Machine-learning estimates, not calculations

| Crystal | Symmetry | Case | Theory | Remark | Result |
|---|---|---|---|---|---|
| diamond | - | complex of beryllium on the carbon site and an extra, interstitial iron atom | surrogate HSE06 | - | binding energy (positive if they attract) (Be_C(-2) + Fe_i(+1) → Be_C–Fe_i(-1)) 3.56 eV |
| sinoite (Si2N2O) | - | Ni interstitial beside Al substituting for Si | ML-HSE06 | - | complex binding energy with E_F at the valence band's top 1.11 eV |
| polar orthorhombic HfO2 | - | Co interstitial with the Co interstitial as its nearest neighbour | ML-estimated HSE06 | shallow levels aren't counted | energy of the +1/0 transition below the conduction band bottom 1.7 eV |
| theta-Al2O3 | - | C_O-Hf_Al complex | ML-HSE06 | - | association energy for C_O(-1) + Hf_Al(+1) → C_O–Hf_Al(0) 1.03 eV |
| diamond cubic Si | Fd-3m | one Pt atom in place of a host Si atom immediately neighbouring an interstitial N atom | ML-HSE06 | - | binding energy evaluated at the conduction band's bottom 1.34 eV |
| monoclinic ZrO2 | - | nearest-neighbor pair of a missing O atom and I on the O site | ML-predicted HSE06 | - | pair binding energy for a Fermi level at the conduction band's bottom 0.92 eV |
| zinc-blende GaAs | F-43m | extra O atom between lattice sites directly beside the Mo-on-Ga substitution | ML-predicted HSE06 | - | binding energy (positive if they attract) (Mo_Ga(+1) + O_i(0) → Mo_Ga–O_i(+1)) 0.24 eV |
| rutile GeO2 | P42/mnm | Li at an interstitial site and an interstitial Ni atom side by side | estimated HSE06 | shallow levels aren't counted | thermodynamic charge transition level (+3/+2) from the valence band 1.53 eV |
| 2H-MoS2 | P63/mmc | Re at a site normally held by Mo paired with Mg occupying one Mo site at nearest-neighbour distance | estimated HSE06 | - | energy released by the reaction Mg_Mo(-2) + Re_Mo(+1) → Mg_Mo–Re_Mo(-1) 0.98 eV |
| 4H-SiC | - | O_C substitutional defect adjacent to substitutional F on the C site | ML-predicted HSE06 | shallow levels aren't counted | E(0/-1) − E_VBM 2.87 eV |
| wurtzite GaN | - | Cd_Ga-Hf_Ga pair | ML-estimated HSE06 | - | binding energy of the complex formed via Cd_Ga(0) + Hf_Ga(+1) → Cd_Ga–Hf_Ga(+1) 0.17 eV |
| wurtzite BeO | P63mc | B on Be's site next to In on Be's site | ML-predicted HSE06 | - | complex binding energy for total charge -2 1.56 eV |
| monoclinic Ga2O3 | - | As substituting for O next to N replacing an O atom | surrogate HSE06 | shallow levels aren't counted | (+1/0) level measured from the valence band maximum 2.35 eV |
| CaF2 | Fm-3m | complex of In substituting for Ca and Mo on the Ca sublattice at nearest-neighbour separation | ML-HSE06 | shallow levels aren't counted | ε(+1/0) above the valence band maximum 7.34 eV |
| hafnon, HfSiO4 | - | 1NN complex of substitutional Ta on the Si site with the Ba-on-Si substitution | ML-HSE06 | shallow levels aren't counted | ε(-2/-3) above the valence band maximum 6.39 eV |
| InGaZnO4 | P2/m | Mn_Ga-O_i pair, an ordered alloy | estimated HSE06 | shallow levels aren't counted | 0/-2 charge-state transition energy above the VBM 2.78 eV |